Estimates for ideal, clean interfaces

ML-predicted r²SCAN+rVV10 predicts that Pm-3n V3Sb(100) on Pnma LaInO3(100) (remark: this method failed a lab check: work of separation) has a work of interfacial separation of 2.38 J/m². ML-predicted r²SCAN+rVV10 gives Na2PtO2(010) [Immm] on lead selenide (100) [Fm-3m] a work of interfacial separation of 0.76 J/m². ML-predicted r²SCAN+rVV10 gives Pt3Si(10-1) [C2/m] on copper aluminum oxide (10-10) [P63/mmc] (remark: this method failed a lab check: work of separation) a work of interfacial separation of 1.38 J/m². ML-predicted r²SCAN+rVV10 predicts that trinickel silicide (100) [Pm-3m] on magnesium orthosilicate (010) [Pnma] (remark: this method failed a lab check: work of separation) has a work of interfacial separation of 1.51 J/m². ML-predicted r²SCAN+rVV10 predicts that iron monostannide (10-10) [P6/mmm] on potassium bismuthide (0001) [P63/mmc] (remark: this method failed a lab check: work of separation) has a work of interfacial separation of 0.68 J/m². ML-predicted r²SCAN+rVV10 gives CuAl(001) [C2/m] on silicon diselenide (110) [Ibam] (remark: this method failed a lab check: work of separation) a work of interfacial separation of 0.67 J/m². ML-predicted r²SCAN+rVV10 predicts that titanium dioxide (110) [P42/mnm] on calcium cyanamide (01-12) [R-3m] has a work of interfacial separation of 0.73 J/m². ML-predicted r²SCAN+rVV10 predicts that Pm-3m NdCd(110) on Ama2 Sr2GeSe4(010) (remark: this method failed a lab check: work of separation) has a work of interfacial separation of 1.33 J/m². ML-predicted r²SCAN+rVV10 predicts that nickel nitride (0001) [P6322] on aluminum phosphide (111)A [F-43m] (remark: this method failed a lab check: work of separation) has a work of interfacial separation of 2.96 J/m². ML-predicted r²SCAN+rVV10 gives Co2FeAl(111) [Fm-3m] on tantalum disilicide (10-11) [P6422] a work of interfacial separation of 4.87 J/m². ML-predicted r²SCAN+rVV10 gives silicon ditelluride (01-11) [P-3m1] on antimony(0001) [R-3m] a work of interfacial separation of 0.25 J/m². ML-predicted r²SCAN+rVV10 gives YIr2(111) [Fd-3m] on TaRu(110) [P4/mmm] a work of interfacial separation of 4.19 J/m². ML-predicted r²SCAN+rVV10 predicts that bismuth oxyiodide (001) [P4/nmm] on strontium hafnate (010) [Pnma] has a work of interfacial separation of 0.49 J/m². ML-predicted r²SCAN+rVV10 predicts that dinickel silicide (101) [Pnma] on thorium(100) [Fm-3m] has a work of interfacial separation of 3.45 J/m². ML-predicted r²SCAN+rVV10 gives zirconium nitride (100) [Fm-3m] on molybdenum diselenide (0001) [P63/mmc] (remark: this method failed a lab check: work of separation) a work of interfacial separation of 0.89 J/m². ML-predicted r²SCAN+rVV10 gives magnesium sulfide (100) [Fm-3m] on calcium zirconate (010) [Pnma] a work of interfacial separation of 0.81 J/m². ML-predicted r²SCAN+rVV10 gives copper(111) [Fm-3m] on VTc(100) [Pm-3m] a work of interfacial separation of 3.68 J/m². ML-predicted r²SCAN+rVV10 predicts that Pm-3m YPt3(100) on Im-3m W(110) has a work of interfacial separation of 5.21 J/m². ML-predicted r²SCAN+rVV10 gives Pm-3m LaPd3(100) on P63/mmc Hf3Al3C5(0001) a work of interfacial separation of 3.99 J/m². ML-predicted r²SCAN+rVV10 predicts that Pnma PdSi(101) on Pnma Sr2Ge(001) (remark: this method failed a lab check: work of separation) has a work of interfacial separation of 1.67 J/m². ML-predicted r²SCAN+rVV10 predicts that niobium digermanide (0001) [P6222] on PdCoO2(01-15) [R-3m] has a work of interfacial separation of 3.01 J/m². ML-predicted r²SCAN+rVV10 gives TmTl(111) [Pm-3m] on cobalt distannide (100) [I4/mcm] a work of interfacial separation of 2.11 J/m². ML-predicted r²SCAN+rVV10 gives SrTl(100) [Pm-3m] on aluminum(111) [Fm-3m] a work of interfacial separation of 1.39 J/m². ML-predicted r²SCAN+rVV10 predicts that P4/mmm NbRu(111) on C2/c GdNbO4(010) (remark: this method failed a lab check: work of separation) has a work of interfacial separation of 1.73 J/m².